Estimates for ideal, clean interfaces

| formula | functional | remark | work of separation W_sep [J m-2] |
|---|---|---|---|
| tetragonal TiAl3(112) on a cubic Rb2Se(111) substrate | ML-r²SCAN+rVV10 | this method failed a lab check: work of separation | 0.4 |
| half-Heusler YNiSb(100) on a tetragonal ZnF2(110) substrate | ML-r²SCAN+rVV10 | - | 1.1 |
| Im-3m Nb(100) on P21/c ZrO2(11-1) | ML-r²SCAN+rVV10 | this method failed a lab check: work of separation | 2.3 |
| R-3m B13C2(0001) on P-3m1 BaMg2Sb2(0001) | ML-r²SCAN+rVV10 | this method failed a lab check: work of separation | 1.6 |
| orthorhombic RuP2(010) on an orthorhombic CsS(011) substrate | ML-r²SCAN+rVV10 | - | 0.4 |
| orthorhombic Ag3PSe4(010) on a tetragonal TeO2(110) substrate | ML-r²SCAN+rVV10 | - | 0.5 |
| Pm-3m BaMoO3(100) on Fm-3m SrO(100) | ML-r²SCAN+rVV10 | this method failed a lab check: work of separation | 1.5 |
| cubic PbTiO3(100) on a tetragonal Cu2HgGeS4(001) substrate | ML-r²SCAN+rVV10 | - | 0.9 |
| rutile-type IrO2(100) on a β-Li3Sb(110) substrate | ML-r²SCAN+rVV10 | this method failed a lab check: work of separation | 3 |
| cubic MgPd(100) on a zircon-type ZrSiO4(110) substrate | ML-r²SCAN+rVV10 | this method failed a lab check: work of separation | 1.4 |
| rutile-type IrO2(101) on a cubic AcH2(110) substrate | ML-r²SCAN+rVV10 | - | 2.5 |
| P4/mmm MnIr(101) on P6/mmm La10Si8O3(10-10) | ML-r²SCAN+rVV10 | - | 2.8 |
| P4/mmm MnPt(001) on Pnma SrRuO3(010) | ML-r²SCAN+rVV10 | - | 4.9 |
| cubic NiAl(110) on an orthorhombic P(010) substrate | ML-r²SCAN+rVV10 | this method failed a lab check: work of separation | 1 |
| Pt(111) coating on C-ended Ti3AlC(111) | ML-r²SCAN+rVV10 | this method has passed no lab check, and failed one on pairs that react | 5.2 |
| trigonal Ge2Sb2Te5(0001) on a HfO2(010) [Pbca] substrate | ML-r²SCAN+rVV10 | - | 0.4 |
| rhombohedral B(11-20) on a ferroelectric orthorhombic HfO2(110) substrate | ML-r²SCAN+rVV10 | - | 2.5 |
| tetragonal TiAl(001) on a rhombohedral Bi2GeTe4(0001) substrate | ML-r²SCAN+rVV10 | this method failed a lab check: work of separation | 2.6 |
| hexagonal ZrB2(10-11) on a hexagonal Nb4AlC3(0001) substrate | ML-r²SCAN+rVV10 | - | 4.2 |
| P63/mmc Zr(10-10) on P63mc AlN(0001)B | ML-r²SCAN+rVV10 | this method failed a lab check: work of separation | 3.8 |
| Nb(110) coating on Ta3N5(011) | ML-r²SCAN+rVV10 | this method failed its lab check | 2.8 |
| Pm-3m HoMg(110) on Pm-3m TmIn3(110) | ML-r²SCAN+rVV10 | - | 2.1 |
| orthorhombic WP2(010) on a cubic NaF(100) substrate | ML-r²SCAN+rVV10 | this method failed a lab check: work of separation | 0.3 |
| cubic Ir(111) on a cubic YMg(100) substrate | ML-r²SCAN+rVV10 | - | 4.3 |